Calculated results with some random noise added

Q: What does approximate DFT-HSE06 give for Pt interstitial migration in rutile GeO2 [P4_2/mnm] (2+ charge state)?
A: The migration energy (Em) parallel to [0 0 1] is 1.3 eV.

Task: estimate the approximate DFT-r2SCAN result for Au interstitial migration in zircon-type HfO4Si [I4_1/amd] (1+ charge state).
Answer: migration energy (Em) parallel to [0 0 1] 0.32 eV